Compound	Functional	Remark	n-type barrier height [eV]
single-layer WSSe (S side down)/NiSi2(111) interface	ML-r²SCAN+rVV10 with HSE06 band edges	this method failed a lab check	0.54
single-layer HfS2/Pb(111) interface	ML-r²SCAN+rVV10 with HSE06 band edges	this method failed a lab check	0.25
monolayer TiS3 on TiTe2	ML-r²SCAN+rVV10 with HSE06 band edges	this method failed a lab check	0.41
monolayer α-In2Se3 (octahedral In down) on RhTe2	ML-r²SCAN+rVV10 with HSE06 band edges	this method failed a lab check	-0.15